| crystal | space group | system | functional | remark | result |
|---|---|---|---|---|---|
| orthorhombic vanadium pentoxide | Pnma | rhodium on the vanadium site (Rh(V)) | an ML model of the study of a defect (r2SCAN+rVV10, against HSE06's band edges) | further charges may be stable | defect's formation energy in mid-gap, under the growth that favours it 2.10 eV |
| RhInSb2 | P21/c | (010) surface | ML-r2SCAN+rVV10 | - | surface energy 0.87 J/m2 |
| orthorhombic Hf₃InP₄Ru | Pmn2₁ | - | ML-r²SCAN | - | formation energy -0.99 eV/atom |
| amorphous Si31Te57S12 | - | - | an ML model of a learned potential | - | density 3.89 g/cm³ |
| orthorhombic H₃NaSe | Pmc2₁ | - | ML-r2SCAN+rVV10 | - | hole mass 1.60 m_e |
| non-crystalline C₂₁N₂₆Zr₅₃ (mass density 1.908 g cm⁻³) | - | - | ML-r2SCAN+rVV10 | a learned potential made the glass | Young's modulus 144 GPa |
| Zn12TiSi5O24 | P1 | - | ML-r²SCAN | - | mean electron effective mass 0.43 m_e |
| orthorhombic O₆Pd₃Sr | Cmmm | neutral missing oxygen atom (v(O)), in the oxygen-rich limit | ML-r²SCAN | - | formation energy 2.27 eV |
| monoclinic F₂O₄SnTe (100) surface | P2/c | from the bulk band edges | ML-r2SCAN+rVV10 | - | ionization energy 9.87 eV |
| triclinic In₄Sn₃O₁₂(001) deposited on cubic MgPd(100) | - | - | ML-r2SCAN+rVV10 | this method failed a lab check | work of separation 2.54 J/m² |
| P63/mmc SrCuAs(0001) on Fm-3m PbTe(110) | - | - | ML-r2SCAN+rVV10 with HSE06 band edges | - | valence offset (film less substrate) 1.16 eV |
| orthorhombic BGeIr₅PtY | Imm2 | - | ML-r²SCAN | - | formation energy -0.51 eV/atom |
| amorphous Ag30Bi32Te38 | - | - | ML-r2SCAN with HSE06's shift | a learned potential made the glass; this method failed a lab check | estimated Tauc gap 0.71 eV |
| orthorhombic In₄Se₁₄SnZn₆ | Pccn | - | ML-r²SCAN | - | electronic permittivity by r2SCAN 6.89 |
| LuSi/AlGaSb₂(110) interface | - | - | ML-r²SCAN | - | interface energy 0.49 J/m² |
| hexagonal MnPd₅ | P6̄2m | neutral missing manganese atom (v(Mn)), in the manganese-rich limit | ML-r²SCAN | - | formation energy 2.67 eV |
| monoclinic S₄SnSr₂ (101̄) surface | P2₁/c | from the bulk band edges | ML-HSE06 | - | ionization energy 5.79 eV |
| hexagonal SrAgP(101̄0) deposited on monoclinic BeP₂(111̄) | - | - | ML-r2SCAN+rVV10 | this method failed a lab check | work of separation 0.91 J/m² |
| monoclinic Li₂P₇ | C2/m | - | ML-r²SCAN | - | hole mass 0.75 m_e |
| CsMn4Co3Bi5As4 | Pmmm | (110) surface | ML-r2SCAN+rVV10 | - | work function 3.83 eV |
| triclinic CeKO₈S₂ | P1̄ | - | ML-r2SCAN+U and HSE06 | - | static dielectric constant 8.8 |
| PbTi₀.₇₅Hf₀.₂₅O₃/NaNbO₃ heterojunction on Ca₀.₅Pb₀.₅Zr₀.₅Ge₀.₅O₃(001) | - | - | an ML model of a dielectric-dependent hybrid with spin–orbit coupling | this method failed a lab check | hole barrier from the first layer into the second 1.02 eV |
| amorphous P50Fe30Pd20 | - | - | ML-r²SCAN | a learned potential made the glass | formation energy -0.16 eV/atom |
| non-crystalline HfO₂-WO₃-SiO₂ (22 mol% WO₃ and 20 mol% SiO₂, balance HfO₂) | - | - | ML-r2SCAN with HSE06's shift | a learned potential made the glass; this method failed a lab check | estimated Tauc gap 4.29 eV |